formula	symmetry	case	functional	remark	result
SiYZrZnON glass (25.6 at.% Si, 6.7 at.% Y, 3 at.% Zr, 1.9 at.% Zn, 50.3 at.% O and 12.6 at.% N)	-	-	ML-DFT-r2SCAN	a learned potential made the glass	static k value 9
WNbSi	P4/nmm	-	ML-DFT-r2SCAN	-	shear modulus G 107 GPa
CoFe4Ga intermetallic	P-1, No. 2	(100) face	ML-DFT-r2SCAN	-	E_surf 2.2 J m-2
stibiocolumbite (NbSbO4)	-	Au at the Sb position (Au_{Sb}), in the growth environment that most promotes this defect	ML-r²SCAN with HSE06 band edges	further charges may be stable	formation energy ΔEf with the Fermi level at the center of the bandgap 1.8 eV
junction between NaTaO3 and PbZrO3, (001) orientation, at the in-plane lattice constant of BaSnO3	-	-	an ML model of a dielectric-dependent hybrid + spin-orbit coupling	this method failed a lab check	valence band lineup (NaTaO3 measured from PbZrO3) -0.7 eV
iron zinc boride Fe3Zn3B	Pm, No. 6	iron–zinc anti-site defect pair, charge: 0	ML-DFT-r2SCAN	-	formation energy of a close antisite pair 0.3 eV
Ti	P63/mmc	dilute Rh solute	ML-DFT-r2SCAN	-	heat of solution with respect to the pure elemental solute -0.9 eV
Cs2Sr2SbAsO6	R3m	at 300 K	ML-DFT-r2SCAN	-	monoisotopic lattice thermal conductivity 1.1 W/mK
Al0.5Ga0.5N/In0.125Ga0.875N on GaN(0001)	-	-	ML-HSE06 + spin-orbit coupling	this method failed a lab check	valence band lineup (Al0.5Ga0.5N measured from In0.125Ga0.875N) -0.5 eV
InSbSe	Cm	-	ML-r²SCAN+rVV10	-	predicted bandgap energy 1.1 eV
junction between Si0.875Ge0.125 and Si0.0625Ge0.9375, (110) orientation, at the in-plane lattice constant of Si0.25Ge0.75	-	-	ML-HSE06 + spin-orbit coupling	this method failed a lab check	valence band lineup (Si0.875Ge0.125 measured from Si0.0625Ge0.9375) -0.6 eV
SnSc2 intermetallic	Fm-3m, No. 225	-	ML-r²SCAN+rVV10	-	bulk modulus B 70 GPa